ML-r2SCAN predicts that scandium gallium oxide (Sc3Ga5O12) [Ia-3d] has a density of states effective mass for electrons of 0.91 mₑ. ML-r2SCAN gives Ag2HfSiO5 [Pnma] a density of states effective mass for electrons of 0.45 mₑ.